Estimated by a model fitted to DFT

| Compound | Space group | Case | Theory | Result |
|---|---|---|---|---|
| 4H-CSi | - | V_Si-mediated Ru_Si diffusion, q=+1 | surrogate DFT-r2SCAN | migration barrier 4.98 eV |
| monoclinic HfO2 | P21/c | Ba on Hf's site next to Cu on Hf's site | estimated DFT-HSE06 | binding energy E_b (neutral pair from neutral constituents, positive means attraction) 1.88 eV |